AgC4Ca3O12 in C2, #5 | ML-r2SCAN | hole mass 7.7 m_e
FrK2MnO2 in Pnnm, #58 | ML-r2SCAN | hole mass 14.2 m_e
Ac3Sc5SnO14 in P321 | ML-r2SCAN | hole mass 3.4 m_e
Ac2Cu2O5 in Pbcm, #57 | ML-r2SCAN+U | hole mass 2.79 m_e
Rb2SnBr2Cl4 in I4/mmm | ML-r2SCAN+rVV10 | hole mass 1.83 m_e
AgAl2F7 in Imma, #74 | ML-r2SCAN | hole mass 15.7 m_e
Bi3BrSe4 in C2/m, #12 | ML-r2SCAN | hole mass 0.79 m_e
double perovskite neodymium magnesium titanate | ML-r2SCAN | hole mass 3.12 m_e